crystal & space group & theory & electron DOS effective mass [m_0] \\
\hline
C$_{11}$H$_{13}$ClN$_2$O & P-1, triclinic & ML-r2SCAN+rVV10 & 6.4 \\
MnNi$_2$O$_6$Sn & R-3, rhombohedral & ML-r2SCAN+U & 2.29 \\
FO$_4$PV & P-1, triclinic & ML-r2SCAN+U & 4.0 \\
AlSiNSeF$_{2}$ & C2, No. 5 & ML-r2SCAN+rVV10 & 0.65 \\